compound  space group  theory  remark  top zone-centre optical mode [cm^-1]
VTaO₅  Cm, No. 8  ML-r2SCAN+U  without LO-TO splitting  1030
HgBeS₂  I4̄2d, No. 122  ML-r2SCANh  without LO-TO splitting  537
Li₇CuTe₂O₁₀  P1̄, No. 2  ML-r2SCAN+U  without LO-TO splitting  714
Ca₂LaTaO₆  R3̄, No. 148  ML-r2SCAN  without LO-TO splitting  774